YHf/a-SiO2 interface / ML-DFT-r2SCAN (remark: a learned potential made the glass; this method failed a lab check) / EWF: 3.20 eV
crystalline CdNb/a-ZrO2 interface / ML-DFT-r2SCAN (remark: a learned potential made the glass; this method failed a lab check) / EWF: 3.67 eV
crystalline Mo3Ta/a-Al2O3 interface / ML-DFT-r2SCAN (remark: a learned potential made the glass; this method failed a lab check) / EWF: 4.19 eV
largely disordered La3Ru/a-Al2O3 interface / ML-DFT-r2SCAN (remark: a learned potential made the glass; this method failed a lab check) / EWF: 3.23 eV
Cu3Os/a-HfO2 interface / ML-DFT-r2SCAN (remark: a learned potential made the glass; this method failed a lab check) / EWF: 4.03 eV
Re3Lu on amorphous HfO2 / ML-DFT-r2SCAN (remark: a learned potential made the glass; this method failed a lab check) / EWF: 3.49 eV
RhRu/a-HfO2 interface / ML-DFT-r2SCAN (remark: a learned potential made the glass; this method failed a lab check) / EWF: 4.50 eV
Mo3Pt/a-ZrO2 interface, interfacial oxygen 4.5 nm⁻² / ML-DFT-r2SCAN (remark: a learned potential made the glass; this method failed a lab check) / EWF: 4.47 eV
Ba3W on amorphous HfSiO4 / ML-DFT-r2SCAN (remark: a learned potential made the glass; this method failed a lab check) / EWF: 3.60 eV
Y3La/a-ZrO2 interface, interfacial oxygen 2 nm⁻² / ML-DFT-r2SCAN (remark: a learned potential made the glass; this method failed a lab check) / EWF: 3.52 eV
Au3Cr/a-Al2O3 interface / ML-DFT-r2SCAN (remark: a learned potential made the glass; this method failed a lab check) / EWF: 4.65 eV
crystalline IrMo/a-Al2O3 interface / ML-DFT-r2SCAN (remark: a learned potential made the glass; this method failed a lab check) / EWF: 4.77 eV